BRbSe2 (I-42d, No. 122) by ML-r2SCAN meta-GGA -> distance to the next valence band 0.340 eV
potassium indium tungstate (Cmce, No. 64) by ML-r2SCAN meta-GGA -> distance to the next valence band 0.002 eV
Sr3Te2Se (P-3m1) by ML-r2SCAN+rVV10 -> distance to the next valence band 0.000 eV
Ge4RuSb4 (P1, No. 1) by ML-r2SCAN meta-GGA -> distance to the next valence band 0.108 eV
CuLa5O8 (I-4, No. 82) by ML-r2SCAN meta-GGA -> distance to the next valence band 0.112 eV
BP3Sr3 (P4/mmm, No. 123) by ML-r2SCAN meta-GGA -> distance to the next valence band 0.002 eV
Ag2Po4Rb2Zr (C222, No. 21) by ML-r2SCAN+rVV10 -> distance to the next valence band 0.480 eV
Al4BaBr24Na4Sr3 (P2_1, No. 4) by ML-r2SCAN meta-GGA -> distance to the next valence band 0.001 eV
Al2Ga3N3Se3 (Pmm2, No. 25) by ML-r2SCAN meta-GGA -> distance to the next valence band 0.602 eV
Ba4Br10Cd (I4/m, No. 87) by ML-r2SCAN+rVV10 -> distance to the next valence band 0.002 eV
AgF6PbRh (P4_2nm, No. 102) by ML-r2SCAN meta-GGA -> distance to the next valence band 0.000 eV
Na2Nb2TeS3 (P3m1) by ML-r2SCAN meta-GGA -> distance to the next valence band 0.531 eV